Surrogate-model predictions

I4/mmm In(101) on Pm-3m ZrRu(110)
functional: surrogate r2SCAN+rVV10
work of separation: 2.5 J/m2

In(101) on top of RbLuS2(0001)
functional: surrogate r2SCAN+rVV10
remark: this method failed a lab check: work of separation
work of separation: 0.26 J/m2

Cu(111) on top of KTbS2(10-11)
functional: surrogate r2SCAN+rVV10
remark: this method failed a lab check: work of separation
work of separation: 0.92 J/m2

LaGa2(10-12) on top of Ni3Se2(10-11)
functional: surrogate r2SCAN+rVV10
work of separation: 2.45 J/m2